According to ML-DFT-r2SCAN, Fe and Ge on each other's sites in TiFe6Ge4 (R-3m) (charge: 0) has an energy to exchange two nearby atoms of 1.87 eV. According to ML-DFT-HSE06, F_S in AgPS (Pnma) (remark: further charges may be stable) has a transition level above valence band (0/-1) of 0.52 eV. According to ML-r²SCAN with HSE06 band edges, Se on Si's site in BeZnSi2As4 (I-4) (in the growth that favours it most) (remark: further charges may be stable) has a formation energy with Fermi level in mid gap of 2.12 eV. According to ML-r²SCAN+rVV10, NbAl2NiC4 (P63/mmc) has a plasma frequency of 3.55 eV.